Estimates, from a fitted model

For each compound: ML-estimated band gap energy [electronvolts]; ML-estimated total thermal conductivity [W/mK]; ML-estimated polycrystalline bulk modulus [GPa]; ML-estimated volume per atom [Å³]
ErEuNaSe3, 2.09, 1.48, 42, 27
AgS4PtRh, 0.89, 2.84, 100, 18.4
Ba2Ta2CuSi2O12, 3.09, 2.15, 100, 13.7
MgCd0.3Zn1.7Te3 (Cc), 2.38, 2.30, 45, 30
Cs0.56Rb0.44SnI3, 1.41, 0.295, 13, 44
Mn0.31Zn0.69HfN2, 2.16, 4.69, 200, 11.7
Cu2Tb2O5, 2.09, 3.21, 120, 13.2
Lu0.9Yb0.1N, 1.74, 6.8, 200, 13.4
BaZn2O3, 3.78, 2.70, 110, 14.0
ScAl0.97Ga0.03O3, 6.50, 6.9, 220, 9.4
BeLi4P2, 2.21, 4.52, 36, 15.8
phosphorus(V) sulfide, 3.08, 3.58, 10, 25
HgEuSiSe4, 2.16, 0.78, 37, 27
GeS0.16Se0.84, 1.23, 1.31, 37, 23
K1.5Rb0.5Sb8Se3, 1.15, 0.75, 22, 33
BeAg2SnS3.92Se0.08, 2.25, 0.74, 62, 21
CdBa2SeO6, 3.08, 2.85, 120, 14.1
Na2CdSi0.9Sn0.1Se4, 2.58, 0.69, 30, 25
CsPSe2, 2.05, 0.87, 13, 34
TiTm2ZnO6, 3.61, 2.26, 170, 11.4
SnZn2Se4, 1.77, 2.41, 38, 25
NiAlNd3Se7, 1.39, 0.91, 57, 24
Al0.62Ga0.38As, 2.15, 17.9, 75, 23
RuCoSm2O6, 0.60, 2.59, 170, 11.8